Within ML-r2SCAN, amorphous silicon scandium strontium lanthanum oxynitride (Sc/(Si+Sc+Sr+La) = 0.22, Sr/(Si+Sc+Sr+La) = 0.15, La/(Si+Sc+Sr+La) = 0.1, N/(N+O) = 0.31) (remark: a learned potential made the glass) is found to have a formation energy of -2.6 eV atom⁻¹. amorphous Te0.59Ga0.18S0.18Si0.05 was studied in ML-r²SCAN+D3 (remark: a learned potential made the glass), where its formation energy equals -0.2 eV atom⁻¹. Within ML-r²SCAN+D3, amorphous Se0.56Ge0.28Ga0.11Te0.05 (remark: a learned potential made the glass) is found to have a formation energy of -0.3 eV atom⁻¹. amorphous Se0.45Te0.34Si0.21 was studied in ML-r²SCAN+D3 (remark: a learned potential made the glass), where its formation energy equals -0.2 eV atom⁻¹. Within ML-r²SCAN+D3, amorphous Ge16As30Se54 (remark: a learned potential made the glass) is found to have a formation energy of -0.1 eV atom⁻¹. amorphous Se0.41Sb0.31Te0.17Ga0.11 was studied in ML-r²SCAN+D3 (remark: a learned potential made the glass), where its formation energy equals -0.2 eV atom⁻¹. Within ML-r2SCAN, amorphous Ta0.56Y0.22La0.15Si0.07O2.1 (remark: a learned potential made the glass) is found to have a formation energy of -3.2 eV atom⁻¹. amorphous Te0.62Ge0.3Si0.08 was studied in ML-r²SCAN+D3 (remark: a learned potential made the glass), where its formation energy equals 0.1 eV atom⁻¹. amorphous Si0.79Ta0.21O2.1 was studied in ML-r2SCAN (remark: a learned potential made the glass), where its formation energy equals -2.9 eV atom⁻¹. Within ML-r²SCAN+D3, amorphous S0.65As0.2Ga0.08Sb0.07 (remark: a learned potential made the glass) is found to have a formation energy of -0.2 eV atom⁻¹. amorphous Se0.62Ge0.29As0.09 was studied in ML-r²SCAN+D3 (remark: a learned potential made the glass), where its formation energy equals -0.1 eV atom⁻¹. Within ML-r2SCAN, amorphous Se68Y32 oxide (remark: a learned potential made the glass) is found to have a formation energy of -2.1 eV atom⁻¹.